These calculated values have been blurred a little, so none is exact

wurtzite GaN, arsenic at a nitrogen site paired with phosphorus replacing a nitrogen atom | approximate HSE06 | binding energy with the Fermi level at mid-gap 0.08 eV